Properties predicted by machine learning for real and hypothetical materials (not first-principles results).

MnPd₇P₂ (I4/mmm) by ML-r2SCAN => shear modulus μ 54 GPa